Calculated results with some random noise added

Task: estimate the approximate HSE06 result for the nitrogen–nitrogen complex (N_Te–N_Te) in zinc-blende ZnTe.
Answer: association energy (Fermi level at the conduction band minimum, energy released on pairing) -0.31 eV

Task: estimate the approximate HSE06 result for Cl on O's site next to Ge on Al's site in α-Al2O3 (R-3c).
Answer: association energy (Fermi level at the valence band maximum, energy released on pairing) -0.5 eV

Q: What does approximate HSE06 give for the germanium–manganese complex (Ge_Ga–Mn_Ga) in wurtzite gallium nitride (P6_3mc)?
A: The association energy (Ge_Ga^+1 + Mn_Ga^0 → (Ge_Ga–Mn_Ga)^+1, energy released on pairing) is -0.1 eV.

Q: What does approximate HSE06 give for the niobium–hydrogen complex (Nb_Ti–H_i) in rutile titanium dioxide (P4_2/mnm) (remark: sensitive to the host's soft mode)?
A: The association energy (Nb_Ti^0 + H_i^0 → (Nb_Ti–H_i)^0, energy released on pairing) is -0.03 eV.

Q: What does approximate HSE06 give for the carbon–tin complex (C_Ge–Sn_Ge) in diamond-cubic germanium?
A: The association energy (neutral pair from neutral constituents, energy released on pairing) is 0.23 eV.

Task: estimate the approximate HSE06 result for Zr on La's site next to interstitial O in hexagonal La2O3 (P-3m1).
Answer: association energy (Zr_La^+1 + O_i^0 → (Zr_La–O_i)^+1, energy released on pairing) 0.68 eV

Q: What does approximate HSE06 give for N on C's site next to Ti on Si's site in 4H-SiC (P63mc)?
A: The association energy (N_C^+1 + Ti_Si^-1 → (N_C–Ti_Si)^0, energy released on pairing) is 0.67 eV.

Task: estimate the approximate HSE06 result for a vacancy of Be next to a vacancy of O in wurtzite BeO (P63mc).
Answer: association energy (Fermi level at the valence band maximum, energy released on pairing) 0.31 eV

Task: estimate the approximate HSE06 result for the nitrogen–tantalum complex (N_O–Ta_Sn) in rutile tin dioxide (P4_2/mnm).
Answer: association energy (N_O^-1 + Ta_Sn^+1 → (N_O–Ta_Sn)^0, energy released on pairing) 0.56 eV

Task: estimate the approximate HSE06 result for the indium–titanium complex (In_Ga–Ti_Ga) in β-gallium oxide (C2/m).
Answer: association energy (Fermi level at the conduction band minimum, energy released on pairing) -0.26 eV

Q: What does approximate HSE06 give for the carbon–strontium complex (C_O–Sr_Zr) in monoclinic zirconia (P2_1/c)?
A: The association energy (C_O^+2 + Sr_Zr^-2 → (C_O–Sr_Zr)^0, energy released on pairing) is 1.31 eV.

Q: What does approximate HSE06 give for the beryllium–beryllium complex (Be_C–Be_C) in cubic diamond (carbon)?
A: The association energy (Be_C^0 + Be_C^0 → (Be_C–Be_C)^0, energy released on pairing) is 3.29 eV.

Q: What does approximate HSE06 give for P on Si's site next to a vacancy of Hf in HfSiO4 (I41/amd) (remark: P_Si–v_Hf can rearrange into a lower defect)?
A: The association energy (neutral pair from neutral constituents, energy released on pairing) is 5.28 eV.

Q: What does approximate HSE06 give for Li on Zn's site next to Na on Zn's site in wurtzite ZnO (P63mc) (remark: Li_Zn probably holds its hole too weakly here; a level of Na_Zn may be missing)?
A: The association energy (Li_Zn^-1 + Na_Zn^-1 → (Li_Zn–Na_Zn)^-2, energy released on pairing) is -0.55 eV.

Q: What does approximate HSE06 give for the lutetium–titanium complex (Lu_Hf–Ti_Hf) in monoclinic hafnium oxide?
A: The association energy (Fermi level in the middle of the gap, energy released on pairing) is 0.52 eV.

Q: What does approximate HSE06 give for Mg on In's site next to Zr on In's site in bixbyite In2O3 (Ia-3)?
A: The association energy (Mg_In^0 + Zr_In^+1 → (Mg_In–Zr_In)^+1, energy released on pairing) is -0.09 eV.

Task: estimate the approximate HSE06 result for the carbon–vacancy complex (C_N–v_N) in disilicon dinitride oxide (Cmc2_1) (remark: C_N–v_N can rearrange into a lower defect; v_N(0) can rearrange into a lower defect; v_N can rearrange into a lower defect).
Answer: association energy (C_N^-1 + v_N^0 → (C_N–v_N)^-1, energy released on pairing) 0.13 eV

Task: estimate the approximate HSE06 result for Al on Ti's site next to interstitial H in tetragonal SrTiO3 (I4/mcm) (remark: sensitive to the host's soft mode; the perfect host can distort, which the reference lacks).
Answer: association energy (Fermi level at the conduction band minimum, energy released on pairing) 0.13 eV

Q: What does approximate HSE06 give for the indium–zinc complex (In_Ga–Zn_Ga) in zinc-blende gallium arsenide?
A: The association energy (Fermi level at the valence band maximum, energy released on pairing) is -0.09 eV.

Task: estimate the approximate HSE06 result for the gallium–sodium complex (Ga_Sn–Na_Sn) in α-tin monoxide (P4/nmm).
Answer: association energy (Fermi level in the middle of the gap, energy released on pairing) 0.08 eV

Q: What does approximate HSE06 give for the carbon–copper complex (C_O–Cu_i) in α-quartz silica (P3_221) (remark: C_O–Cu_i(+3) may not be converged; the host may rearrange around C_O–Cu_i(+3))?
A: The association energy (Fermi level at the valence band maximum, energy released on pairing) is -2.63 eV.

Task: estimate the approximate HSE06 result for the tungsten–hydrogen complex (W_Hf–H_i) in HZO (Pc) (ordered arrangement of the alloy atoms).
Answer: association energy (W_Hf^-1 + H_i^-1 → (W_Hf–H_i)^-2, energy released on pairing) 0.16 eV

Q: What does approximate HSE06 give for Sn on Ga's site next to Zn on Ga's site in InGaZnO4 (P2/m) (an ordered alloy)?
A: The association energy (Fermi level in the middle of the gap, energy released on pairing) is 0.81 eV.

Task: estimate the approximate HSE06 result for the fluorine–silicon complex (F_O–Si_Ge) in alpha-quartz germanium dioxide.
Answer: association energy (Fermi level in the middle of the gap, energy released on pairing) -0.21 eV